Approximate values: calculated results with some random noise added.

Estimated segregation energy from bulk In$_{0.5}$Ga$_{0.5}$As for an interfacial Mg impurity occupying the Al, Ga or In site in the In$_{0.5}$Al$_{0.5}$As-on-In$_{0.5}$Ga$_{0.5}$As(001) heterostructure (1.44×10¹⁴/cm²) (approximate HSE06 hybrid DFT): about 0.06 eV.
In this work, the E(interstitial at interface) − E(main interface site) for the Li interstitial at the interface between Si$_{0.5}$Ge$_{0.5}$ and the Si(001) substrate (1.69×10¹⁴/cm²) (remark: the alloy is an ordered stand-in) at the approximate r2SCAN meta-GGA level is -0.06 eV.
For Rh(111)/GaSe monolayer, approximate r2SCAN+rVV10 gives the unrelaxed work of separation W$_{sep}$ as 1.08 J/m^2.
For the (Hf$_{Ge}$–v$_{O}$) defect complex in α-quartz germanium dioxide (P3$_{1}$21), the E$_{b}$ (n-type limit, E$_{F}$ = E$_{c}$, isolated defects minus complex) expected from approximate HSE06 hybrid DFT is about -0.66 eV.
[approximate HSE06 with spin–orbit coupling] The CBO (ZnSe$_{0.1875}$Te$_{0.8125}$ − Cd$_{0.875}$Mg$_{0.125}$Se) for the CdMgSe (Cd content 87.5%)/ZnSeTe (Te content 81.25%) interface, (001) orientation, at the in-plane lattice constant of ZnTe is about 0.88 eV.
The approximate r2SCAN+rVV10 with HSE06 band edges number for the CBO (Mo$_{0.5}$W$_{0.5}$Te$_{2}$ − ZrSeS) of the Mo$_{0.5}$W$_{0.5}$Te$_{2}$/ZrSeS vdW heterojunction (remark: unreliable, as it has next to no gap) is about 1.05 eV.
Turning to the (P$_{N}$–v$_{Ga}$) defect complex in wurtzite gallium nitride (remark: P_N–v_Ga can rearrange into a lower defect), the approximate HSE06 hybrid DFT transition level ε(-1/-2) measured from the VBM amounts to 2.23 eV.
The short answer is that the approximate r2SCAN meta-GGA 3D migration barrier for P$_{i}$ diffusion in SiC (silicon carbide) (F$\bar{4}$3m, 3C, 1+ charge state, unpaired electrons: 2) (remark: If the spin changes on the way, to 0 unpaired electrons, the barrier in HSE06 could be as low as 2.20 eV) is about 2.54 eV.
For the (Sc$_{Hf}$–H$_{i}$) defect complex in ordered Hf$_{0.5}$Zr$_{0.5}$O$_{2}$ (Pc, ordered alloy), the approximate PBE0 E$_{b}$ (Sc$_{Hf}$ (q = -1) + H$_{i}$ (q = +1) → (Sc$_{Hf}$-H$_{i}$) (q = 0), isolated defects minus complex) is 0.47 eV.
Note that the approximate HSE06 hybrid DFT change in the band discontinuities ΔE$_{v}$ and ΔE$_{c}$ (AlN minus GaN) for an interstitial hydrogen atom at the interface of AlN grown on (0001)-oriented GaN (2.85×10¹⁴/cm²) is about -0.19 eV.
Q: What is the approximate HSE06 hybrid DFT transition level ε(0/-1) measured from the VBM for F on S's site next to interstitial H in 2H-MoS2 (P63/mmc)? A: 1.7 eV.
The approximate HSE06 hybrid DFT migration energy barrier along the [0 1 0] direction for Cr$_{i}$ diffusion in YF$_{3}$ (yttrium fluoride) (Pnma, orthorhombic, neutral charge state, unpaired electrons: 4) is 0.43 eV.
The E$_{b}$ (neutral defects, isolated defects minus complex) obtained with approximate HSE06 hybrid DFT for the (Ge$_{Ga}$–Li$_{Ga}$) defect complex in α-gallium nitride is 3.1 eV.
Question: For the (C$_{O}$–Ti$_{Al}$) defect complex in corundum (alumina), what is the transition level ε(0/-1) measured from the VBM in approximate r2SCAN meta-GGA? Answer: 2.7 eV.
